Values estimated by a neural network for materials that may not exist (not simulated directly).

formula; symmetry; functional; cohesive energy with spin-orbit coupling [eV/atom]
Ti3Ni2Ga; Fd-3m; ML-r²SCAN; 4.72
BaB2TeO6; C2/c; ML-r²SCAN; 5.68
Ba2AsSe; Pnn2; ML-r2SCAN+rVV10; 4.27
Sc2In2Zn; Immm; ML-r²SCAN; 3.22
Ba4Cu3Zn; Pmm2; ML-r²SCAN; 2.65
TbMg2Pd3; P6/mmm; ML-r²SCAN; 4.01
Rh6AgAu5; P2_1/m; ML-r²SCAN; 4.27
Ir2OsTe8; P-1; ML-r²SCAN; 3.58
PdPt2Cu; R-3m; ML-r²SCAN; 4.69
Ba2Au2SnAs; P-6m2; ML-r2SCAN+rVV10; 4.02
Zn2InCu4Sn2S9; P-1; ML-r²SCAN; 3.48
Sr4IrPd3Pt4; I422; ML-r²SCAN; 4.52